We used a machine-learned model to estimate what the named method would give for every value below; these are not calculations or measurements. Some random noise has been added.

We consider B on Si's site next to N on Ge's site in zinc-blende SiGe (F-43m, an ordered alloy), for which the estimated hybrid DFT (HSE06) association energy (neutral pair from neutral constituents, positive means attraction) is about 1.0 eV.
The value we adopt for the estimated hybrid DFT (HSE06) interstitial trapping energy of the H interstitial bound to the In2V cluster in Si-I (remark: all defects neutral) is about 2.3 eV.
Going by estimated hybrid DFT (HSE06), the binding energy (positive if they attract) (between neutral defects) for the lanthanum-zirconium pair (La_{Sn}–Zr_{i}) in α-tin(II) oxide should be 0.4 eV.
The estimated DFT (r2SCAN) number for the bulk-to-interface segregation energy of one In atom in place of a host Ge atom in the interfacial region of Zr2Si/Ge (100) (remark: an idealized interface) is about -0.97 eV.
If you need the binding energy (positive if they attract) (between neutral defects) for the Te–S complex (TeSi–SSi) in diamond cubic elemental silicon, estimated hybrid DFT (HSE06) gives 1.65 eV.
Note that the estimated DFT (r2SCAN) solute segregation energy (energy with the dopant at its preferred interface site less that with it in the semiconductor) for the Al2O3/Si3Ge (001) interface with a substitutional N atom (remark: an idealized interface; a learned potential made the glass) is -2.25 eV.
Here the complex binding energy for neutral pair from neutral constituents (isolated defects minus complex) for a complex of F at a substitutional site and Y at a substitutional site (F_Si–Y_Si) in Si (silicon) is given by estimated hybrid DFT (HSE06) as 4.03 eV.
When substitutional Sn at the interface between Er5Si3 and Ge (100) (remark: an idealized interface) is treated with estimated DFT (r2SCAN), the interface segregation energy (referenced to the dopant inside the semiconductor, negative if the best interface site attracts it) is -0.4 eV.
Note that the estimated DFT (r2SCAN) segregation energy (final minus initial energy as the dopant leaves the semiconductor interior for the best interface site) for an interface between ZrCr2 and Si (100) containing Li at an interstitial site (remark: an idealized interface) is -1.0 eV.
Evaluating the work of separation for Nb (110) deposited over 13.3 atoms/nm² of S on YF3 (010) (β-YF3 structure) (remark: not checked against measurements) with estimated DFT (r2SCAN) gives 0.0 J m-2.
Evaluating the work of separation (relaxed separated slabs minus the joined interface, per unit area, with the impurity on its preferred side) for the interface between Sb (0001) and La2SiO5 (100) (X1 oxyorthosilicate structure) containing Cl at a dose of 7.6e14 cm^-2 (remark: this method failed a lab check: a work of adhesion's change between two substrates) with estimated r2SCAN+rVV10 gives 0.6 J m-2.
[estimated hybrid DFT (HSE06)] The binding energy (positive if they attract) (between neutral defects) for interstitial Al next to interstitial Ni in MgO (Fm-3m) is 2.89 eV.
The estimated DFT (r2SCAN) result for the dopant segregation energy (positive if the dopant prefers the semiconductor interior to every interface site) of an extra Ru atom between lattice sites at the boundary between Ge (111) and a film of BaSi (remark: an idealized interface) is -2.3 eV.
At the estimated r2SCAN+rVV10 level, the film-substrate work of separation (including relaxation, with the impurity remaining on the surface where it is more stable) for RuSi (110) (caesium chloride structure) coated with Os (0001), with 4.8 atoms/nm² of S at the boundary (remark: this method has passed no lab check, and failed one on pairs that react) is 1.1 J m-2.
Next is Ni (001) in contact with TiO2-terminated SrTiO3 (001) (cubic perovskite structure) across an interface containing 2.6e14 S atoms per square centimetre (remark: this method failed a lab check: a work of adhesion's change between two substrates), where estimated r2SCAN+rVV10 puts the work of separation (relaxed, with the impurity staying on whichever surface gives the lower energy) at 0.62 J m-2.
With the estimated hybrid DFT (HSE06) functional, the E_bind (neutral pair from neutral constituents, positive if bound) for Te on C's site next to interstitial B in 3C-SiC (F-43m) works out to -0.47 eV.
If you need the Eb for neutral pair from neutral constituents (energy cost of separating the pair) for the yttrium–chromium complex (Y_Zn–Crᵢ) in cubic zinc telluride, estimated hybrid DFT (HSE06) gives 0.66 eV.
